Predictions of a model fitted to DFT for known or invented materials.

AlAsP (56.25% P)–In0.125Ga0.875As0.5625P0.4375 heterointerface on a (001) GaSb substrate | ML-HSE06 + SOC (remark: this method failed a lab check) | conduction-band edge of In0.125Ga0.875As0.5625P0.4375 above that of AlAs0.4375P0.5625 -0.2 eV
BaTi2As2O10 [C2, #5] | ML-r²SCAN | low-frequency dielectric constant 19